{"formula": "SmZn12", "sg": "I4/mmm, No. 139", "case": "neutral V_Sm defect, Sm-rich", "xc": "ML-r2SCAN", "formation energy E_f [eV]": 3.75}
{"formula": "Ba3WO6", "sg": "R-3", "case": "neutral O vacancy, O-rich", "xc": "ML-r2SCAN", "formation energy E_f [eV]": 5.85}